A fitted model's guesses for materials that may not exist (not first-principles results)

With ML-r²SCAN, we obtain for orthorhombic GaAg₆B₂S₉ (space group Imm2, No. 44) a real part of the dielectric function at 633 nm of 2.6.

With ML-r²SCAN, we obtain for LaFeRuP2 (space group I-4m2) a real part of the dielectric function at 633 nm of 2.9.